ML-r2SCAN+rVV10 predicts that amorphous Ag-Te-Sn (14 at.% Te and 4 at.% Sn, balance Ag) (remark: a learned potential made the glass) has a ρ of 8.5 g/cm³.
ML-r2SCAN+rVV10 gives amorphous Hf59Zr29La12 oxide (remark: a learned potential made the glass) a ρ of 7.9 g/cm³.
ML-r2SCAN+rVV10 predicts that amorphous Se-Sb-Te (28 at.% Sb and 9 at.% Te, balance Se) (remark: a learned potential made the glass) has a ρ of 5.2 g/cm³.
ML-r2SCAN+rVV10 gives amorphous hafnium aluminum titanium oxide (Hf0.68Al0.21Ti0.11O1.895) (remark: a learned potential made the glass) a ρ of 7.9 g/cm³.
ML-r2SCAN+rVV10 gives amorphous Sn72Al17Fe7Zn4 oxide (remark: a learned potential made the glass) a ρ of 6.1 g/cm³.
ML-r2SCAN+rVV10 gives amorphous Te-Si-In (39 at.% Si and 10 at.% In, balance Te) (remark: a learned potential made the glass) a ρ of 4.5 g/cm³.
ML-r2SCAN+rVV10 gives amorphous Sn63In24Hf13 oxide (remark: a learned potential made the glass) a ρ of 7.0 g/cm³.
ML-r2SCAN+rVV10 gives amorphous silicon zirconium boron oxide (Si0.59Zr0.32B0.09O1.955) (remark: a learned potential made the glass) a ρ of 3.1 g/cm³.
ML-r2SCAN+rVV10 predicts that amorphous Si60Al25P15 oxide (remark: a learned potential made the glass) has a ρ of 2.3 g/cm³.
ML-r2SCAN+rVV10 gives amorphous Al75Sc25 oxynitride with 6% N (remark: a learned potential made the glass) a ρ of 3.3 g/cm³.
ML-r2SCAN+rVV10 gives amorphous bismuth silicon oxide (Bi0.62Si0.38O1.69) (remark: a learned potential made the glass) a ρ of 6.7 g/cm³.
ML-r2SCAN+rVV10 predicts that amorphous SiAlON (35.1 at.% Si, 3.5 at.% Al, 33.8 at.% O and 27.7 at.% N) (remark: a learned potential made the glass) has a ρ of 2.7 g/cm³.
ML-r2SCAN+rVV10 predicts that amorphous Se-Ge-Sb (9 at.% Ge and 8 at.% Sb, balance Se) (remark: a learned potential made the glass) has a ρ of 4.4 g/cm³.
ML-r2SCAN+rVV10 gives amorphous Se-Ge-S (46 at.% Ge and 4 at.% S, balance Se) (remark: a learned potential made the glass) a ρ of 4.6 g/cm³.
ML-r2SCAN+rVV10 predicts that amorphous Al65Si35 oxynitride with 49% N (remark: a learned potential made the glass) has a ρ of 3.0 g/cm³.
ML-r2SCAN+rVV10 gives amorphous bismuth silicon tantalum phosphorus oxide (Bi0.6Si0.31Ta0.05P0.04O1.745) (remark: a learned potential made the glass) a ρ of 6.8 g/cm³.
ML-r2SCAN+rVV10 gives amorphous S-Ge-Te (36 at.% Ge and 27 at.% Te, balance S) (remark: a learned potential made the glass) a ρ of 4.1 g/cm³.
ML-r2SCAN+rVV10 gives amorphous Y-doped B2O3 (6 cation % Y) (remark: a learned potential made the glass) a ρ of 2.2 g/cm³.
ML-r2SCAN+rVV10 predicts that amorphous Al58Sn31In11 oxide (remark: a learned potential made the glass) has a ρ of 4.9 g/cm³.
ML-r2SCAN+rVV10 predicts that amorphous silicon strontium aluminum oxide (Si0.42Sr0.33Al0.25O1.545) (remark: a learned potential made the glass) has a ρ of 3.3 g/cm³.
ML-r2SCAN+rVV10 predicts that amorphous silicon yttrium oxide (Si0.8Y0.2O1.9) (remark: a learned potential made the glass) has a ρ of 2.9 g/cm³.
ML-r2SCAN+rVV10 gives amorphous gallium indium magnesium zirconium oxide (Ga0.63In0.14Mg0.11Zr0.12O1.505) (remark: a learned potential made the glass) a ρ of 5.3 g/cm³.
ML-r2SCAN+rVV10 gives amorphous hafnium tungsten titanium oxide (Hf0.77W0.16Ti0.07O2.16) (remark: a learned potential made the glass) a ρ of 8.3 g/cm³.
ML-r2SCAN+rVV10 predicts that amorphous Te-S-Sb-Si (30 at.% S, 19 at.% Sb and 5 at.% Si, balance Te) (remark: a learned potential made the glass) has a ρ of 4.8 g/cm³.